# Machine-learning estimates for known or invented materials (not first-principles results)

Compound & Theory & Remark & Static relative permittivity \\
\hline
amorphous Al$_{2}$O$_{3}$–La$_{2}$O$_{3}$–PbO (42.2 mol% Al$_{2}$O$_{3}$, 41.3 mol% La$_{2}$O$_{3}$, 16.5 mol% PbO) & ML-DFT (r2SCAN) & a learned potential made the glass & 18 \\
amorphous Hf$_{0.75}$Y$_{0.25}$O$_{0.92}$N$_{0.64}$ & ML-DFT (r2SCAN) & a learned potential made the glass & 23 \\
amorphous Hf$_{50}$Ta$_{42}$Se$_{8}$ & ML-DFT (r2SCAN) & a learned potential made the glass & 18 \\
amorphous Te$_{57}$As$_{25}$In$_{18}$ & ML-DFT (r2SCAN) & a learned potential made the glass & 25 \\
amorphous Bi60Ti19W16Te5 oxide & ML-DFT (r2SCAN) & a learned potential made the glass & 26 \\
amorphous Hf$_{0.88}$Sc$_{0.12}$O$_{1.72}$N$_{0.15}$ & ML-DFT (r2SCAN) & a learned potential made the glass & 20 \\
amorphous SiO$_{2}$–CaO–B$_{2}$O$_{3}$ (59.6 mol% SiO$_{2}$, 28.1 mol% CaO, 12.4 mol% B$_{2}$O$_{3}$) & ML-DFT (r2SCAN) & a learned potential made the glass & 6.1 \\
amorphous SiO$_{2}$-Ta$_{2}$O$_{5}$ (molar ratio 98:2) & ML-DFT (r2SCAN) & a learned potential made the glass & 4.0 \\
amorphous TiO$_{2}$–BaO–Al$_{2}$O$_{3}$ (76.2 mol% TiO$_{2}$, 18 mol% BaO, 5.8 mol% Al$_{2}$O$_{3}$) & ML-DFT (r2SCAN) & a learned potential made the glass & 22 \\
amorphous Ti$_{0.78}$W$_{0.12}$Si$_{0.1}$O$_{1.22}$N$_{0.6}$ & ML-DFT (r2SCAN) & a learned potential made the glass & 28 \\
amorphous Ta$_{2}$O$_{5}$–B$_{2}$O$_{3}$–Al$_{2}$O$_{3}$ (68 mol% Ta$_{2}$O$_{5}$, 27 mol% B$_{2}$O$_{3}$, 5 mol% Al$_{2}$O$_{3}$) & ML-DFT (r2SCAN) & a learned potential made the glass & 14 \\
amorphous In83Sn11Ni4Mg2 oxide & ML-DFT (r2SCAN) & a learned potential made the glass & 16 \\
amorphous BaO-Nb$_{2}$O$_{5}$-Bi$_{2}$O$_{3}$ (molar ratio 88.3:6.1:5.6) & ML-DFT (r2SCAN) & a learned potential made the glass & 17 \\
amorphous Ir59Ge26Si9Hf6 oxide & ML-DFT (r2SCAN) & a learned potential made the glass & 11 \\
amorphous Hf$_{0.64}$K$_{0.25}$Sr$_{0.11}$O$_{1.38}$N$_{0.09}$ & ML-DFT (r2SCAN) & a learned potential made the glass & 15 \\
amorphous S$_{47}$As$_{43}$Te$_{10}$ & ML-DFT (r2SCAN) & a learned potential made the glass & 11 \\
amorphous Ga68Al20In12 oxide & ML-DFT (r2SCAN) & a learned potential made the glass & 11 \\
amorphous SiO$_{2}$–ZrO$_{2}$–Al$_{2}$O$_{3}$ (46.5 mol% SiO$_{2}$, 37.2 mol% ZrO$_{2}$, 16.3 mol% Al$_{2}$O$_{3}$) & ML-DFT (r2SCAN) & a learned potential made the glass & 9 \\
amorphous S$_{76}$Ge$_{24}$ & ML-DFT (r2SCAN) & a learned potential made the glass & 5.4 \\
amorphous BaO–HfO$_{2}$–WO$_{3}$–B$_{2}$O$_{3}$ (54.7 mol% BaO, 22.1 mol% HfO$_{2}$, 17.9 mol% WO$_{3}$, 5.3 mol% B$_{2}$O$_{3}$) & ML-DFT (r2SCAN) & a learned potential made the glass & 13 \\
amorphous Co43N31H26 at 2.378 g/cm³ & ML-DFT (r2SCAN) & a learned potential made the glass & 14 \\
amorphous Si80H20 at 1.802 g/cm³ & ML-DFT (r2SCAN) & a learned potential made the glass & 11 \\
amorphous Ta$_{2}$O$_{5}$–SrO–Nb$_{2}$O$_{5}$ (48 mol% Ta$_{2}$O$_{5}$, 37.4 mol% SrO, 14.6 mol% Nb$_{2}$O$_{5}$) & ML-DFT (r2SCAN) & a learned potential made the glass & 17 \\
amorphous HfO$_{2}$–BaO (68 mol% HfO$_{2}$, 32 mol% BaO) & ML-DFT (r2SCAN) & a learned potential made the glass & 16 \\